These calculated values have been blurred a little, so none is exact.

Entry for P on N's site next to Si on Ga's site in wurtzite GaN (P63mc): approximate r²SCAN ΔE relative to the closest pair (lowest found, q = +1, d = 3.23 Å) = 0.37 eV.
The approximate r²SCAN value of the ΔE relative to the closest pair (lowest found, q = +1, d = 3.61 Å) for the As–vacancy complex (As(Si)–V(C)) in 4H-SiC is 1.7 eV.
We report the approximate r²SCAN ΔE relative to the closest pair (lowest found, q = -2, d = 3.85 Å) for the Ca–Mg complex (Ca(Al)–Mg(Al)) in sapphire (Al2O3) as about -0.1 eV.
According to approximate r²SCAN, the ΔE relative to the closest pair (lowest found, q = 0, d = 4.7 Å) for the Ga–N complex (Ga(Mg)–N(O)) in B1 MgO equals 0.63 eV.
The approximate r²SCAN prediction for the ΔE relative to the closest pair (lowest found, q = -2, d = 3.62 Å) of Ga on Si's site next to N on O's site in α-quartz SiO2 (P3221) is about -0.78 eV.
The approximate r²SCAN value of the ΔE relative to the closest pair (lowest found, q = +2, d = 3.15 Å) for the Al–Cl complex (Al(Si)–Cl(C)) in 4H-SiC (No. 186) is 0.55 eV.
Using approximate r²SCAN, we find that the ΔE relative to the closest pair (lowest found, q = +1, d = 4.81 Å) for La on Zr's site next to a vacancy of O in monoclinic ZrO2 (P21/c) is about 0.84 eV.
Approximate r²SCAN | C-site S paired with Si-site vanadium in 4H-SiC | ΔE relative to the closest pair (lowest found, q = +3, d = 3.61 Å) | 0.9 eV
The approximate r²SCAN prediction for the ΔE relative to the closest pair (lowest found, q = 0, d = 4.31 Å) of the Mg–vacancy complex (Mg(Zr)–V(O)) in monoclinic ZrO2 (No. 14) is about 0.93 eV.
At the approximate r²SCAN level, the ΔE relative to the closest pair (lowest found, q = 0, d = 4.93 Å) for a vacancy of Se next to a vacancy of Se in 2H-WSe2 (P63/mmc) is 0.7 eV.
Result for the Al–N complex (Al(Hf)–N(O)) in monoclinic ordered Hf0.5Zr0.5O2 (No. 7, ordered arrangement of the alloy atoms), approximate r²SCAN level, ΔE relative to the closest pair (lowest found, q = -2, d = 4.24 Å): -0.10 eV.
The entry for the Ge–In complex (Ge(Si)–In(Si)) in Si-I records the approximate r²SCAN ΔE relative to the closest pair (lowest found, q = -1, d = 4.52 Å) as about -0.07 eV.
The approximate r²SCAN functional places the ΔE relative to the closest pair (lowest found, q = 0, d = 3.69 Å) for B on Si's site next to F on O's site in Si2N2O (Cmc21) at about 2.08 eV.
